Machine-learning estimates, not calculations

Formula, Method, Separation work [J/m2]
V3Sb (111)/Zn (0001) interface, ML-r2SCAN+rVV10, 2.86